Estimated by a model fitted to DFT

Crystal & Symmetry & Case & Functional & Result \\
\hline
h-boron nitride & - & substitutional Ag impurity at the B site paired with a substitutional Mn impurity at the B site (AgB–MnB) & ML-estimated DFT-HSE06 & binding energy (positive if they attract) (Fermi level at mid-gap) 1.69 eV \\
hexagonal lanthanum(III) oxide & P$\bar{3}$m1, No. 164 & substitutional Si impurity at the La site paired with an interstitial Cl atom (Si$_{La}$–Cl$_{i}$) & ML-predicted DFT-HSE06 & binding energy (positive if they attract) (Si_La(-1) + Cl_i(-1) → Si_La–Cl_i(-2)) 0.75 eV \\
wurtzite gallium mononitride & - & substitutional W impurity at the Ga site paired with a vacant Ga site (WGa–VGa) & surrogate DFT-HSE06 & binding energy (positive if they attract) (W_Ga(+2) + v_Ga(-2) → W_Ga–v_Ga(0)) 3.56 eV \\
tetragonal strontium titanium oxide & I4/mcm, No. 140 & substitutional Lu impurity at the Sr site paired with a substitutional W impurity at the Ti site (LuSr–WTi) & ML-DFT-HSE06 & binding energy (positive if they attract) (between neutral defects) -0.11 eV \\
zinc-blende SiGe & - & substitutional As impurity at the Si site paired with a substitutional Se impurity at the Ge site (AsSi–SeGe), ordered alloy phase & ML-DFT-HSE06 & binding energy (positive if they attract) (between neutral defects) 0.94 eV \\
monoclinic ZrO2 & P21/c & Sc on Zr's site next to a vacancy of Zr & estimated DFT-HSE06 & binding energy (positive if they attract) (Fermi level at the host's own trapped hole's level) -0.36 eV \\
β-gallia & - & substitutional Fe impurity at the Ga site paired with a substitutional Mo impurity at the Ga site (FeGa–MoGa) & ML-predicted DFT-HSE06 & binding energy (positive if they attract) (Fermi level at the conduction band's bottom) 0.05 eV \\
2H-molybdenum(IV) sulfide & P6$_3$/mmc, No. 194 & substitutional P impurity at the Mo site paired with an interstitial K atom (P$_{Mo}$–K$_{i}$) & ML-predicted DFT-HSE06 & binding energy (positive if they attract) (P_Mo(-1) + K_i(+1) → P_Mo–K_i(0)) 0.71 eV \\